Surrogate-model predictions

ML-predicted r²SCAN+rVV10 predicts that rhombohedral LiPb (11-20) covered by hexagonal MgB2 (10-11) has a W_sep of 1.3 J/m^2.